Machine-learning estimates for possibly hypothetical materials

film of hexagonal CuS(0001) on SiC(110) [F-43m] / ML-r2SCAN+rVV10 / interface dipole: -1.24 eV
yttrium thiophosphate (YPS4) (P-1) / ML-r2SCAN+SOC / r2SCAN gap with the coupling: 2.37 eV